Estimates, from a fitted model

For each compound: ML-estimated volume modulus [GPa]; ML-estimated Young modulus [GPa]
Zn0.72Hg0.28Se: 60, 64
PrH3(SeO2)3: 37, 44
Zr3MgGe3Ni2: 130, 190
Zr3S2: 130, 160
Ca4YbRu4O14: 180, 180
MoPbS4: 35, 38
CaGa1.97Ag0.03O4: 90, 100
DyRuO3: 190, 190
Sm3Ho2N5: 170, 260
SnGe4Te2Se4: 32, 36
Fe0.8Co0.2Pt (P4/mmm, No. 123): 220, 230
CaZr2C: 77, 100
CeScS3: 90, 100
MgSiSe3 (R-3, No. 148): 43, 55
CeSn2Si2: 74, 90
Ta0.9Te0.1: 180, 190
Ti0.84Zr0.22Al0.893W0.047 (P4/mmm): 110, 170
Rb3YbC2O7: 47, 58
RbCoF4: 43, 61
Li16.42Si2Al2: 25, 38
Ho2SrNd2O7: 130, 170
SrNiGe2O6: 110, 130
Ge4Ir2O: 160, 160
NiZnSi2O6: 140, 190
Eu3Cd2InHg2Te10: 31, 36
GeCd2: 59, 66
Ba2Sr2MnSe2O2: 52, 71
RbAlTlAsO6: 66, 90
B2H (P6/mmm, No. 191): 49, 100
KMn3I7: 15, 17
Sb0.9Pd0.1S (R3m, No. 160): 34, 43
Co3Ge (P63/mmc, No. 194): 190, 180